# Output of a DFT surrogate for materials that may not exist

When the P_Se–Se_P double antisite in Ba2P2Se6 (P2_1/c, #14) (charge: 0) is calculated with ML-r²SCAN, the energy to exchange two nearby atoms is 3.78 eV.

We ran ML-r²SCAN on the a-Al2O3–Hf3Sb interface (remark: a learned potential made the glass; this method failed a lab check) and found that its effective work function is 3.73 eV.

We ran ML-r2SCAN+U on Lu2HfO5 (Pbam, #55) and found that its estimated band gap is 3.97 eV.

We ran ML-r²SCAN on a (20-21) slab of CaNi4Zn6 (P-6m2, #187) and found that its adsorption energy of CO by r2SCAN is -1.99 eV.

When ErSbBr6 (C2, #5) is calculated with ML-HSE06 (remark: 4f levels left out), the estimated band gap is 3.80 eV.

We ran ML-HSE06 + spin-orbit coupling on the ZnS/Si0.125Ge0.875 heterojunction, strained to MgS0.6875Se0.3125 (001) (remark: this method failed a lab check) and found that its electron barrier from the first layer into the second is -0.09 eV.

We ran an ML model of a learned potential on a-Ge0.19Si0.18Se0.31S0.32 and found that its density is 2.98 g/cm³.

We ran ML-r²SCAN on Na2Ta2(P2O7)3 (P6_3/m, #176) and found that its hole mass is 8.6 m_e.

When PbIn2S4 (Cccm, #66) is calculated with ML-r²SCAN, the hole mass is 0.83 m_e.

When ScCu3Ca2 (P6_3/mmc, #194) is calculated with ML-r²SCAN, the shear modulus is 20.0 GPa.

When the GaAs0.625Sb0.375/Si heterojunction, strained to Si0.75Ge0.25 (001) is calculated with ML-HSE06 + spin-orbit coupling (remark: this method failed a lab check), the hole barrier from the first layer into the second is 0.92 eV.

When the InP/In0.375Al0.4375Ga0.1875P heterojunction, strained to InP (110) is calculated with ML-HSE06 + spin-orbit coupling (remark: this method failed a lab check), the hole barrier from the first layer into the second is 0.01 eV.